Machine-learning estimates, not calculations

I41md NbP(103) on P4/nmm ZrSiS(001) was studied in ML-estimated r2SCAN+rVV10, where its work of separation equals 0.5 J/m².
Within ML-estimated r2SCAN+rVV10, a Ni(110) (Fm-3m)/Zr5Te6(10-11) (P-3m1) junction is found to have a work of separation of 2.4 J/m².
a SrMg(100) (Pm-3m)/AgGaSe2(101) (I-42d) junction was studied in ML-estimated r2SCAN+rVV10 (remark: this method failed a lab check: work of separation), where its work of separation equals 1.8 J/m².
Within ML-estimated r2SCAN+rVV10, P4/nmm NdOCl(001) on I-42d ZnGeAs2(100) is found to have a work of separation of 0.4 J/m².
Within ML-estimated r2SCAN+rVV10, Au(001) on TaSi2(11−21) (C40 structure) (remark: this method has passed no lab check, and failed one on pairs that react) is found to have a work of separation of 2.8 J/m².
Within ML-estimated r2SCAN+rVV10, Pm-3m HoHg(111) on F-43m CdTe(111)A (remark: this method failed a lab check: work of separation) is found to have a work of separation of 1.8 J/m².
P63/mmc Pt2B(0001) on P63mc CdSe(0001)B was studied in ML-estimated r2SCAN+rVV10 (remark: this method failed a lab check: work of separation), where its work of separation equals 1.4 J/m².
Na2O(110) covered by Na(110) was studied in ML-estimated r2SCAN+rVV10 (remark: this method failed a lab check: a work of adhesion's change between two substrates), where its work of separation equals 0.6 J/m².
Within ML-estimated r2SCAN+rVV10, P6/mmm BaAg5(0001) on Pm-3m SmRh(111) is found to have a work of separation of 2.2 J/m².
Fm-3m PaN(111) on Fm-3m LiCl(100) was studied in ML-estimated r2SCAN+rVV10 (remark: this method failed a lab check: work of separation), where its work of separation equals 0.5 J/m².
Fd-3m YPt2(100) on Fm-3m ScSe(100) was studied in ML-estimated r2SCAN+rVV10, where its work of separation equals 2 J/m².
Within ML-estimated r2SCAN+rVV10, Pnma Na2S5(110) on Pm-3m KMgF3(100) is found to have a work of separation of 0.4 J/m².
Within ML-estimated r2SCAN+rVV10, Sn-ended Ti2SnC(0001) covered by In(101) (remark: this method has passed no lab check, and failed one on pairs that react) is found to have a work of separation of 1.4 J/m².
a Zr2Si(101) (I4/mcm)/Ti2O3(11-20) (R-3c) junction was studied in ML-estimated r2SCAN+rVV10, where its work of separation equals 2.1 J/m².
a VNi3(001) (I4/mmm)/RuAl(110) (Pm-3m) junction was studied in ML-estimated r2SCAN+rVV10, where its work of separation equals 5.1 J/m².
an YbHg(110) (Pm-3m)/CaTiO3(100) (Pnma) junction was studied in ML-estimated r2SCAN+rVV10 (remark: this method failed a lab check: work of separation), where its work of separation equals 1.9 J/m².
I4/mcm Zr2Ni(101) on P63/mmc SrAgP(10-10) was studied in ML-estimated r2SCAN+rVV10 (remark: this method failed a lab check: work of separation), where its work of separation equals 1.9 J/m².
Within ML-estimated r2SCAN+rVV10, an AlN(0001)B (P63mc)/Al2O3(0001) (R-3c) junction is found to have a work of separation of 2.5 J/m².
a Cu(100) (Fm-3m)/TaGe2(0001) (P6222) junction was studied in ML-estimated r2SCAN+rVV10, where its work of separation equals 3.3 J/m².
Within ML-estimated r2SCAN+rVV10, an InN(0001)A (P63mc)/SrO2(001) (I4/mmm) junction is found to have a work of separation of 0.6 J/m².
Within ML-estimated r2SCAN+rVV10, a BiFeO3(11-20) (R3c)/RuSb2(110) (Pnnm) junction is found to have a work of separation of 0.9 J/m².
a PtAs2(110) (Pa-3)/TiS3(001) (P21/m) junction was studied in ML-estimated r2SCAN+rVV10, where its work of separation equals 0.5 J/m².
a NbN(10-11) (P-6m2)/TiO(20-1) (C2/m) junction was studied in ML-estimated r2SCAN+rVV10, where its work of separation equals 2.8 J/m².